| Crystal | Theory | Remark | Result |
|---|---|---|---|
| Fm-3m Al(111)/Fm-3m PtSn$_2$(111) | ML-r2SCAN+rVV10 | this method failed a lab check | W$_{sep}$ 1.25 J/m2 |
| ZnCdSe (Zn content 43.75%)/In$_{0.1875}$Al$_{0.5625}$Ga$_{0.25}$As heterojunction grown on Hg$_{0.0625}$Cd$_{0.9375}$S(001) | ML-HSE06 with spin–orbit coupling | this method failed a lab check | CBO (In$_{0.1875}$Al$_{0.5625}$Ga$_{0.25}$As relative to Zn$_{0.4375}$Cd$_{0.5625}$Se) 0.59 eV |